Ac1 Al1 Si2(10-11) slab in P-3m1 | ML-r²SCAN | work function Φ 3.4 eV